Formula	Symmetry	Functional	Electron mass (along c) [m_e]
Sr3SnTe4	P4/mmm, No. 123	ML-r2SCAN+rVV10	5
bismuth cobaltate	R-3, No. 148	ML-r2SCAN meta-GGA	2.7
KCdTaO4	R-3, No. 148	ML-r2SCAN meta-GGA	0.6
ZrPbO4	I41md	ML-r2SCAN meta-GGA	0.4
Cs3Sc3TiSe8	R-3m	ML-r2SCAN+rVV10	3
C18H8Cl4O2	Fmm2, No. 42	ML-r2SCAN+rVV10	3
FrPa(SN4)2	P2_1, No. 4	ML-r2SCAN meta-GGA	17
CdLa2S4	Pnma, No. 62	ML-r2SCAN meta-GGA	1.5
ordered Ba0.25Ca0.75CdSiS4	C2, No. 5	ML-r2SCAN+rVV10	0.4
K2PbThS4	P6_3/mmc, No. 194	ML-r2SCAN+rVV10	1.7
Sc2(HPO3)3	Pnma, No. 62	ML-r2SCAN meta-GGA	7
La3NiInS7	P63	ML-r2SCAN meta-GGA	5
rippite (KNbSi2O7)	-	ML-r2SCAN meta-GGA	2.6
SrCoH3	Pnma, No. 62	ML-r2SCAN+U	1.1
ordered Hg0.5Zn0.5O	Pnma, No. 62	ML-r2SCAN+rVV10	0.4
CsAuNF3	Cmcm, No. 63	ML-r2SCAN+U	1.0
SnCd2TeSe2	Cmc2_1, No. 36	ML-r2SCAN+rVV10	0.4
Rb2Al4SnTe8	C2, No. 5	ML-r2SCAN meta-GGA	0.9
Rb2PtGeTe4	I4/mcm, No. 140	ML-r2SCAN meta-GGA	0.26
CuPt3O6	Cmmm, No. 65	ML-r2SCAN+U	2.8
K2CuBr3	Pnma	ML-r2SCAN+rVV10	0.4
CsScS2	C2/c	ML-r2SCAN meta-GGA	0.8
ordered Li0.5Rb0.5CaBr3	R3, No. 146	ML-r2SCAN+rVV10	0.4
K7Li3MgGa3Sb7	P2_1/c, No. 14	ML-r2SCAN+rVV10	0.7
CaIrCl6	C2/m, No. 12	ML-r2SCAN+rVV10	6
Ag3Ga3SiS8	P-4, No. 81	ML-r2SCAN+rVV10	0.26
YAuGeS3	Cmcm, No. 63	ML-r2SCAN+rVV10	0.5
ordered CaMgSn0.5Si0.5	P4mm, No. 99	ML-r2SCAN meta-GGA	0.9
CeCuS4	I4_1/amd, No. 141	ML-r2SCAN+U	15
BaIn4Fe2Ni2O12	P4_122, No. 91	ML-r2SCAN+U	1.2
Al4Au2O9	Pbcn, No. 60	ML-r2SCAN meta-GGA	0.9
Nd3BeCrS7	P6_3, No. 173	ML-r2SCAN meta-GGA	1.6